Machine-learning estimates, not calculations

When the Si-on-Zr substitution with the F-on-O substitution as its nearest neighbour in Hf0.5Zr0.5O2 in hafnia's polar orthorhombic form, with Hf and Zr in alternate (001) planes is calculated with ML-predicted HSE06, the binding energy of the neutral pair is 0.71 eV.
We ran estimated HSE06 on aluminum substituting for lanthanum next to a Re_La substitution in A-type La2O3 and found that its binding energy with the Fermi level at the conduction band's bottom is 0.06 eV.
We ran surrogate HSE06 on the nearest-neighbour pair of substitutional Hf on the La site and Ti substituting for La in rhombohedral LaAlO3 and found that its reaction energy gain for Hf_La(+1) + Ti_La(-1) → Hf_La–Ti_La(0) is 0.34 eV.
We ran ML-HSE06 on Lu on In's site next to Zn on In's site in cubic In2O3 and found that its stabilization energy of the pair in Lu_In(0) + Zn_In(0) → Lu_In–Zn_In(0) is 0.15 eV.
When substitutional N on the C site adjacent to an interstitial Fe atom in 4H-SiC in P63mc is calculated with ML-HSE06, the binding energy for all-neutral constituents is 0.32 eV.
When the Cr_i defect in the first coordination shell of Sb occupying one Si site in silicon is calculated with ML-estimated HSE06, the fixed-charge binding energy (q = +1) is 0.08 eV.
We ran surrogate HSE06 on Nb in place of one Ti atom beside B in place of one Ti atom in rutile (TiO2) and found that its reaction energy gain for B_Ti(0) + Nb_Ti(+1) → B_Ti–Nb_Ti(+1) is 0.14 eV.
When Ti substituting for In next to La occupying one Zn site in crystalline InGaZnO4, with Ga and Zn ordered in rows is calculated with ML-predicted HSE06, the complex binding energy for total charge +2 is -0.09 eV.
We ran ML-hybrid DFT (HSE06) on N substituting for O adjacent to vanadium at an interstitial site in cubic yttrium oxide and found that its binding energy Eb (energy released on pairing) for (N(O)-vanadium(i))× from N(O)′ + vanadium(i)• is 0.91 eV.
We ran surrogate HSE06 on the first-neighbour pair formed by one La atom in place of a host Hf atom and a single Cd atom replacing Hf in HfO2 in Pca21 and found that its charge-conserving binding energy for Cd_Hf(0) + La_Hf(+1) → Cd_Hf–La_Hf(+1) is 0.96 eV.
When the first-neighbour pair formed by an interstitial Li atom and K at an interstitial site in β-Ga2O3 is calculated with estimated HSE06, the neutral-state association energy is -0.19 eV.
When one Na atom in an interstitial position next to La on the In sublattice in zinc-blende InP in F-43m is calculated with ML-HSE06, the binding energy (Fermi level at the conduction band's bottom) is 0.08 eV.